Estimates for ideal, clean interfaces

At the estimated r2SCAN+rVV10 level, AuZn (110) (Pm-3m)/BaO<sub>2</sub> (110) (I4/mmm) (remark: this method failed a lab check: work of separation) shows an interfacial work of separation of 0.88 J/m^2.

According to estimated r2SCAN+rVV10, W<sub>2</sub>B (101) (I4/mcm)/HoHg (111) (Pm-3m) has an interfacial work of separation of 3.39 J/m^2.